These calculated values have been blurred a little, so none is exact

monoclinic HfO2 [P21/c], Si on Hf's site next to Zr on Hf's site
functional: approximate HSE
ε(0/1-) − E_v: 4.48 eV

β-Ga2O3 [C2/m], C on O's site next to Zr on Ga's site
functional: approximate HSE
remark: C_O–Zr_Ga(+5) has rearranged away from the named sites; C_O–Zr_Ga(+5) may not be converged
association energy (energy released on pairing) for (C_O–Zr_Ga)^5+ from C_O^4+ + Zr_Ga^1+: -1.52 eV

BAs [F-43m], migration of the helium interstitial, zinc-blende, net charge 0
functional: approximate HSE
three-dimensional migration energy: 1.18 eV

AlN, substitutional magnesium impurity at the aluminum site complexed with a substitutional hafnium impurity at the aluminum site
functional: approximate HSE
association energy (energy released on pairing) for (Hf_Al–Mg_Al)^1- from Hf_Al^0 + Mg_Al^1-: -0.09 eV

Sc2O3 [Ia-3], migration of the potassium interstitial, bixbyite, singly positive
functional: approximate r²SCAN
three-dimensional migration energy: 2.13 eV

GaN, vacancy on the gallium sublattice complexed with a substitutional magnesium impurity at the gallium site
functional: approximate HSE
remark: Mg_Ga–v_Ga can rearrange into a lower defect
E_c − ε(2-/3-): 1.25 eV

α-SnO [P4/nmm], hydrogen in an interstitial position complexed with a substitutional nitrogen impurity at the oxygen site
functional: approximate HSE
association energy (energy released on pairing) for neutral pair from neutral constituents: 1.55 eV

diamond (C), substitutional oxygen impurity complexed with a substitutional magnesium impurity
functional: approximate HSE
ε(0/1-) − E_v: 3.09 eV

Al2O3 [C2/m], carbon–vacancy pair moving on the oxygen sublattice, θ-phase, net charge 0
functional: approximate r²SCAN
remark: r2SCAN's barrier changed by +0.39 eV from the smaller supercell to the larger, so it may not be converged in the cell's size
migration energy (E_m) parallel to [0 1 0]: 3.66 eV

TiO2 [P42/mnm], Ag migration by the interstitial mechanism, rutile, charge +2, unpaired electrons: 1
functional: approximate HSE
remark: The test that the top is a first-order saddle didn't settle
migration energy (E_m) parallel to [0 0 1]: 0.53 eV

3C-SiC, antisite carbon on the silicon sublattice complexed with a substitutional aluminum impurity at the silicon site
functional: approximate HSE
association energy (energy released on pairing) for (Al_Si–C_Si)^1- from Al_Si^1- + C_Si^0: 0.02 eV

SnO2 [P42/mnm], Mn migration by the interstitial mechanism, rutile, charge +2, unpaired electrons: 5
functional: approximate r²SCAN
migration energy (E_m) parallel to [0 0 1]: 0.27 eV

Si, substitutional phosphorus impurity complexed with a substitutional gold impurity
functional: approximate HSE
ε(1+/0) − E_v: 0.26 eV

monoclinic ZrO2 [P21/c], substitutional titanium impurity at the zirconium site complexed with a substitutional carbon impurity at the oxygen site
functional: approximate HSE
ε(4+/2+) − E_v: 2.74 eV

BN [F-43m], vacancy on the nitrogen sublattice complexed with a substitutional sulfur impurity at the nitrogen site
functional: approximate HSE
remark: S_N–v_N(0) can rearrange into a lower defect; S_N–v_N(-2) can rearrange into a lower defect; S_N–v_N(-2) has rearranged away from the named sites; S_N–v_N can rearrange into a lower defect
ε(0/2-) − E_v: 4.97 eV

ZnTe, migration of the beryllium interstitial, doubly positive
functional: approximate r²SCAN
three-dimensional migration energy: 1.07 eV

InP, substitutional cadmium impurity at the indium site complexed with a substitutional beryllium impurity at the indium site
functional: approximate HSE
association energy (energy released on pairing) for Fermi level in the middle of the gap: -0.35 eV

ordered Hf0.5Zr0.5O2 [Pc], substitutional carbon impurity at the oxygen site complexed with a substitutional carbon impurity at the oxygen site, ordered alloy
functional: approximate HSE
remark: the host may rearrange around C_O–C_O(+8); C_O–C_O(+8) may not be converged; the host may rearrange around C_O–C_O(+6); C_O–C_O(+6) may not be converged; a level of C_O–C_O may be missing
ε(8+/6+) − E_v: 1.46 eV

2H-WS2 [P63/mmc], vacancy on the tungsten sublattice complexed with a substitutional rhenium impurity at the tungsten site
functional: approximate HSE
remark: Re_W–v_W(-3) may not be converged
ε(2-/3-) − E_v: 1.38 eV

zinc-blende Si0.5Ge0.5, fluorine in an interstitial position complexed with a substitutional carbon impurity at the silicon site, ordered alloy
functional: approximate HSE
remark: C_Si–F_i(+1) can rearrange into a lower defect; C_Si(0) can rearrange into a lower defect; F_i(+1) can rearrange into a lower defect; F_i can rearrange into a lower defect
association energy (energy released on pairing) for (C_Si–F_i)^1+ from C_Si^0 + F_i^1+: 0.78 eV

alpha-quartz SiO2 [P3221], N on O's site next to N on O's site
functional: approximate HSE
remark: the host may rearrange around N_O–N_O(0); N_O–N_O(0) may not be converged
association energy (energy released on pairing) for Fermi level in the middle of the gap: 0.77 eV

ZnSe, vacancy on the zinc sublattice complexed with a vacancy on the zinc sublattice
functional: approximate HSE
remark: v_Zn–v_Zn(0) can rearrange into a lower defect; the host may rearrange around v_Zn–v_Zn(0); v_Zn–v_Zn can rearrange into a lower defect; the host may rearrange around v_Zn(+1)
association energy (energy released on pairing) for Fermi level at the valence band maximum: 1.32 eV

ZnGaInO4 [P2/m], vacancy on the zinc sublattice complexed with a substitutional lithium impurity at the zinc site, ordered alloy
functional: approximate HSE
ε(2-/3-) − E_v: 1.63 eV

Al5Y3O12 [Ia-3d], migration of the bromine interstitial, garnet, singly positive
functional: approximate HSE
three-dimensional migration energy: 0.78 eV